Estimated by a model fitted to DFT

compound & functional & remark & work per unit area to separate the interface into two free surfaces [J/m^2] \\
\hline
Fm-3m Co2MnGa(100) on I-42m Cu2CdSnTe4(001) & ML-estimated r2SCAN+rVV10 & this method failed a lab check: work of separation & 2.07 \\